Rough figures, taken from calculations and perturbed at random

approximate HSE06 gives the Ge_La substitutional defect as a nearest neighbour of the N_O substitutional defect in hexagonal La2O3 (remark: the host may rearrange around Ge_La–N_O(-2); some electrons of Ge_La–N_O(-4) may be the host's own) a thermodynamic -2/-4 level above the valence band of 4.25 eV. approximate HSE06 gives the nearest-neighbour pair of the Ga_Zr substitutional defect and F substituting for O in monoclinic ZrO2 a position of the +1/0 level above the VBM of 0.42 eV. approximate HSE06 predicts that the H_i defect in the first coordination shell of a vacant O site in wurtzite BeO (space group P63mc) (remark: the atom fills the vacancy) has a +1/-1 thermodynamic level (from VBM) of 6.88 eV. approximate HSE06 predicts that Sr on Hf's site in monoclinic HfO2 (space group P21/c) (remark: the host may rearrange around Sr_Hf(0)) has a transition level above valence band (0/-2) of 1.04 eV. approximate HSE06 predicts that a complex of the Zr_Al substitutional defect and Y on the Al sublattice at nearest-neighbour separation in α-Al2O3 has a 0/-1 charge-state transition energy above the VBM of 7.67 eV. approximate HSE06 gives a nearest-neighbor pair of a V_O vacancy and substitutional aluminum on the hafnium sublattice in Hf0.5Zr0.5O2 in hafnia's polar orthorhombic form, with Hf and Zr in alternate (001) planes a transition level for +2/+1 relative to the VBM of 0.85 eV. approximate HSE06 gives P on N's site next to interstitial N in wurtzite GaN (remark: P_N–N_i(+3) has rearranged away from the named sites) a +3/+1 level, VBM-referenced of 1.41 eV. approximate HSE06 predicts that a complex of Cd at a Ga site and a P vacancy in zinc-blende GaP has a +2/0 thermodynamic level (from VBM) of 0.14 eV. approximate HSE06 predicts that Al on Si's site next to B on Si's site in silicon has a -1/-2 level relative to the VBM of 0.76 eV. approximate HSE06 predicts that Ga replacing a Sn atom in litharge-type SnO has a transition level above valence band (+1/0) of -0.16 eV. approximate HSE06 predicts that a vacant Ge site in rutile GeO2 (remark: v_Ge can rearrange into a lower defect) has a (-2/-3) level measured from the valence band maximum of 2.22 eV. approximate HSE06 predicts that an empty Zn lattice site and an extra H atom between lattice sites on neighbouring sites in wurtzite ZnO has a E(+1/0) − E_VBM of 0.63 eV. approximate HSE06 gives a nearest-neighbor pair of an extra, interstitial H atom and In replacing a Sn atom in rutile SnO2 a position of the +1/0 level above the VBM of 0.57 eV. approximate HSE06 predicts that a vacancy left by a missing Si atom with an interstitial O atom as its nearest neighbour in beta-Si3N4 (space group P63/m) (remark: v_Si–O_i(+2) can rearrange into a lower defect; v_Si–O_i can rearrange into a lower defect) has a ε(+3/+2) above the valence band maximum of 0.7 eV. approximate HSE06 gives N on As's site next to Sn on Ga's site in zinc-blende GaAs a transition level above valence band (0/-1) of 1.18 eV. approximate HSE06 predicts that a nearest-neighbor pair of a vacancy on the Sr site and an Al_Ti substitution in tetragonal SrTiO3 (remark: sensitive to the host's soft mode; the perfect host can distort, which the reference lacks; the host may rearrange around Al_Ti–v_Sr(0)) has a location of ε(0/-3) above the valence band edge of 1.02 eV.